Estimates, from a fitted model

ML-estimated elastic constant c11 [GPa]
CoSiSr | 127
Ta2.67Sb1.33 | 227
Fe0.85Cu0.15 | 194
F7KNiZr | 95
NbSb | 215
CuMn3 | 129
Rb3PrNi3Br12 | 33.0
As0.9P0.1 | 113
O12Sb4Sn3 | 90
In2.085S2.8Te0.2 | 75
Ba3H7K | 52
YPtP | 241
Cd2Sn | 67
B6Co5FeY | 395
Te2.9492Al0.727Bi0.1818Be0.142 (Fm-3m, cubic) | 42.2
CCdHf2Nd2O10 | 220
Sr3Y3SnF19 | 101
CaF3K | 111
Sr0.007Ca0.003Mg0.01Mn0.98CO3 | 222
Ga0.39W0.61 | 404
SnGe2 | 103
Y0.4La0.6 | 49.9
Cs1.6AgIn0.4BiCl6 | 42.9
O8S2Ti | 107
Al0.76Ga0.04Ni6.32Mo0.88 (Pm-3m, cubic) | 267
V0.93Cr0.07 | 247
AgH | 83
CuNiS2 | 110
Mn2Si4H2C3N4 | 262
NbReW (Im-3m, cubic) | 470
Er3Ta2 | 116
Fe0.06Re0.94 | 571